Provenance: each value below was estimated by a machine-learned model emulating the named method, and none was calculated or measured. Some random noise has been added.

The binding energy that ML-HSE06 assigns to one vanadium atom in place of a host Si atom adjacent to P on a host lattice site in Si (remark: all defects neutral) is 1.35 eV.
The pair dissociation energy (energy needed to split the neutral pair into isolated neutral defects) obtained with ML-HSE06 for SiGe (F-43m) containing Nb at a site normally held by Ge and the Nb-on-Si substitution as nearest neighbours is about 1.3 eV.
The value we adopt for the ML-HSE06 total binding energy (neutral cluster relative to all its separate neutral parts, positive if bound) of the dopant-decorated vacancy C2AlV in Si is 1.9 eV.
Property: pairing energy (isolated neutral defects minus neutral pair, positive if bound); system: a single Mn interstitial with an extra Au atom between lattice sites as its nearest neighbour in SiGe, ordered as zinc blende (the real alloy is random); ML-HSE06 value: 0.9 eV.
Within ML-HSE06, the pairing energy (isolated neutral defects minus neutral pair, positive if bound) for the first-neighbour pair formed by the Bi-on-Si substitution and interstitial Pt in silicon comes to 0.2 eV.
For reference, the ML-HSE06 total binding energy (neutral cluster relative to all its separate neutral parts, positive if bound) for a dopant-vacancy complex of composition Sb3CV in Si (Fd-3m) is 5.5 eV.
For SiGe, ordered as zinc blende (the real alloy is random) containing Sn on the Ge sublattice and one B atom in an interstitial position as nearest neighbours, the neutral-pair binding energy expected from ML-HSE06 is 0.3 eV.
The defect binding energy (pair and separate parts all uncharged, positive means bound) for SiGe with Mn at an interstitial site sitting right next to the Sc-on-Si substitution, according to ML-HSE06, is 1.5 eV.
This section concerns a defect pair in Ge (Fd-3m) with Al on the Ge sublattice next to the Mn interstitial (remark: all defects neutral), whose pair binding energy in ML-HSE06 is about 1.2 eV.
If you need the pairing energy (isolated neutral defects minus neutral pair, positive if bound) for the Mn interstitial adjacent to Fe substituting for Ge in SiGe, ordered as zinc blende (the real alloy is random), ML-HSE06 gives 1.6 eV.
If ML-HSE06 is used for germanium containing the Na interstitial attached to a vacancy whose nearest neighbours include two Bi (remark: all defects neutral), the resulting interstitial-to-cluster binding energy is about 1.0 eV.
Modelling an extra Zn atom between lattice sites attached to a vacancy with two C on neighbouring lattice sites in Ge (Fd-3m) with ML-HSE06, one finds that the interstitial detachment energy (cost of moving the added interstitial far from the cluster, all species neutral) is 5.0 eV.
The ML-HSE06 functional places the total vacancy-dopant binding energy for a cluster of two C and one S substituted next to a vacancy in germanium (remark: all defects neutral) at 2.7 eV.
